Estimates for ideal, clean interfaces

ML-estimated r2SCAN+rVV10 gives ScPt3(110) [Pm-3m]/SrCN2(11-20) [R-3m] (remark: this method failed a lab check: work of separation) a work of interfacial separation of 1.24 J/m^2. ML-estimated r2SCAN+rVV10 predicts that R-3m As(0001) on P63/mmc LiO(10-10) (remark: this method failed a lab check: work of separation) has a work of interfacial separation of 0.3 J/m^2. ML-estimated r2SCAN+rVV10 predicts that P-6m2 WN(0001) on Im-3 CoSb3(110) (remark: this method failed a lab check: work of separation) has a work of interfacial separation of 3.27 J/m^2. ML-estimated r2SCAN+rVV10 gives ZrSi(111) [Cmcm]/HfSe2(0001) [P-3m1] (remark: this method failed a lab check: work of separation) a work of interfacial separation of 0.68 J/m^2. ML-estimated r2SCAN+rVV10 gives Fm-3m GdSb(100) on Fm-3m NbC(100) a work of interfacial separation of 1.66 J/m^2. ML-estimated r2SCAN+rVV10 predicts that LaGa2(0001) [P6/mmm]/Nb3Te4(10-10) [P63/m] has a work of interfacial separation of 1.64 J/m^2. ML-estimated r2SCAN+rVV10 predicts that R-3m RbHoSe2(10-14) on P-3m1 MgBr2(0001) has a work of interfacial separation of 0.2 J/m^2. ML-estimated r2SCAN+rVV10 predicts that NbO(100) [Pm-3m]/Ta2B(001) [I4/mcm] has a work of interfacial separation of 4.69 J/m^2. ML-estimated r2SCAN+rVV10 gives ZrSiO4(100) [I41/amd]/MgH2(110) [P42/mnm] a work of interfacial separation of 0.97 J/m^2. ML-estimated r2SCAN+rVV10 predicts that YGe(010) [Cmcm]/Sr2Sn(001) [Pnma] (remark: this method failed a lab check: work of separation) has a work of interfacial separation of 1.12 J/m^2. ML-estimated r2SCAN+rVV10 predicts that Ir3Si(101) [I4/mcm]/NbAs2(001) [C2/m] has a work of interfacial separation of 3.91 J/m^2. ML-estimated r2SCAN+rVV10 gives ZrMo2O8(20-1) [C2/c]/PbTi3O7(001) [P21/m] a work of interfacial separation of 1.33 J/m^2. ML-estimated r2SCAN+rVV10 predicts that Hf3Te2(001) [I4/mmm]/ScB2(0001) [P6/mmm] has a work of interfacial separation of 1.76 J/m^2. ML-estimated r2SCAN+rVV10 gives TaNi3(010) [Pmmn]/NbN(100) [Fm-3m] a work of interfacial separation of 4.32 J/m^2. ML-estimated r2SCAN+rVV10 gives P63/mmc Zn(0001) on Fd-3m HfW2(100) a work of interfacial separation of 3.57 J/m^2. ML-estimated r2SCAN+rVV10 gives V(110) on SnO(001) (litharge structure) (remark: this method failed a lab check: a work of adhesion's change between two substrates) a work of separation (WoS) of 1.56 J/m^2. ML-estimated r2SCAN+rVV10 gives MoGe2(001) [Pnma]/Os(10-10) [P63/mmc] a work of interfacial separation of 4.51 J/m^2. ML-estimated r2SCAN+rVV10 predicts that Ir(001) on a W-terminated WC(0001) substrate (remark: this method has passed no lab check, and failed one on pairs that react) has a work of separation (WoS) of 6.42 J/m^2. ML-estimated r2SCAN+rVV10 predicts that Na(110) on MgB-ended MgB2(10−14) (aluminium diboride structure) (remark: this method has passed no lab check, and failed one on pairs that react) has a work of separation (WoS) of 1.06 J/m^2. ML-estimated r2SCAN+rVV10 gives CdP2(100) [Pna21]/GeSe(001) [Pnma] a work of interfacial separation of 0.46 J/m^2. ML-estimated r2SCAN+rVV10 gives Co2B(110) [I4/mcm]/PtSi(011) [Pnma] a work of interfacial separation of 4.28 J/m^2. ML-estimated r2SCAN+rVV10 gives ThCu2P2(10-11) [P-3m1]/GaN(11-20) [P63mc] a work of interfacial separation of 1.4 J/m^2. ML-estimated r2SCAN+rVV10 predicts that Pb(111) on a LaScO3(010) substrate (remark: this method failed a lab check: a work of adhesion's change between two substrates) has a work of separation (WoS) of 1 J/m^2. ML-estimated r2SCAN+rVV10 predicts that Ni3C(01-12) [R-3c]/Rb2P3(001) [Fmmm] (remark: this method failed a lab check: work of separation) has a work of interfacial separation of 0.63 J/m^2.